NaSbO2(IO3)2 (P2_1/c) | ML-r2SCAN + SOC | linear-in-k valence-band spin-splitting parameter 0.0000 eV Å
vanadium tungsten telluride (VW4Te10) (R3m) | ML-r2SCAN+rVV10 | F_vib(200 K) -0.6 meV/atom